Estimates for ideal, clean interfaces

fcc Pd(100)/orthorhombic Ni2Ge(001) stack by ML-r2SCAN+rVV10 => interfacial work of separation 3.59 J m⁻²
cubic YPt3(111)/MAX-phase Ti2AlN(0001) stack by ML-r2SCAN+rVV10 => interfacial work of separation 5.2 J m⁻²
Pm-3m NbO(100) on Pm-3m PdCu3(100) by ML-r2SCAN+rVV10 => interfacial work of separation 3.51 J m⁻²
hexagonal Hf(10-11)/hexagonal YB2(11-20) stack by ML-r2SCAN+rVV10 => interfacial work of separation 3.56 J m⁻²
orthorhombic ScSi(111)/A15 Cr3Si(100) stack by ML-r2SCAN+rVV10 => interfacial work of separation 3.49 J m⁻²
trigonal CaI2(0001)/rhombohedral KErS2(10-14) stack by ML-r2SCAN+rVV10 => interfacial work of separation 0.22 J m⁻²
hexagonal La(0001)/cubic ScPt(110) stack by ML-r2SCAN+rVV10 => interfacial work of separation 2.11 J m⁻²
P-6m2 LiPd(10-10) on P-6m2 NbN(10-11) by ML-r2SCAN+rVV10 => interfacial work of separation 3.36 J m⁻²